Estimates, from a fitted model

For each compound: ML-estimated highest phonon frequency [cm-1]; ML-estimated bulk modulus [gigapascals]; ML-estimated energy of formation [eV/atom]; ML-estimated Debye temperature [kelvins]
Sc3Al4 = 361 88 -0.53 480
Sr0.2Ba0.8Ni2P2 = 346 76 -0.9 310
Gd$_{2}$Mo$_{3}$Ag$_{8}$O$_{16}$ = 829 83 -1.6 220
Sr(OH)Cl = 2533 35.8 -2.4 270
EuInO$_{3}$ = 607 167 -2.7 400
Gd$_{2}$CoSeS$_{6}$ = 410 63 -1.3 280
Ca$_{2}$YIrS$_{6}$ = 392 73 -1.7 310
Fe0.941Mn0.15Al1.908O4 = 790 204 -2.9 690
As$_{1.6}$Sb$_{0.4}$Se$_{3}$ = 274 23.8 -0.16 180
Te3Cl2O = 604 19.9 -0.59 170
Si$_{2}$Hg$_{3}$Te$_{6}$ = 435 28.5 -0.16 130
Ca0.75Sr0.25Ni1.97As2 (I4/mmm) = 250 72 -0.68 290
Sr2GeTe4 = 231 26.9 -1.1 160
Ti$_{3}$As$_{2}$H$_{24}$Se$_{8}$Nb$_{12}$ = 1444 94 -0.52 360
LiGe$_{2}$O$_{4}$ = 861 92 -2.1 470
HoFeO$_{4}$ = 732 155 -2.4 450
Pb$_{0.92}$Ba$_{0.08}$F$_{4}$ = 589 29.0 -2.0 220
RbSc$_{2}$Ti$_{3}$ = 264 36.9 -0.03 240
Mg$_{2}$As$_{1.84}$P$_{0.16}$O$_{7}$ = 1073 107 -2.2 540
Cu$_{2}$FeTeO$_{6}$ = 751 120 -1.2 420
Gd$_{3}$Sc$_{3}$B$_{8}$O$_{21}$ = 1312 161 -3.3 600
K$_{6}$Rb$_{2}$TePt$_{3}$I$_{24}$ = 193 13.1 -0.8 110
Li$_{2}$DyAl$_{5}$B$_{4}$O$_{16}$ = 1296 145 -3.2 700
Ta4Mn9O20 = 790 154 -2.5 420